# Approximate values from a learned model (not simulated directly)

Calculations on the SrₓCa₁₋ₓSnO₃ (x = 0.5)–YInO₃ heterointerface, strained to BaSnO₃ (001) with an ML model of a dielectric-dependent hybrid with spin–orbit coupling (remark: this method failed a lab check) yield an electron barrier from the first layer into the second of 1.2 eV.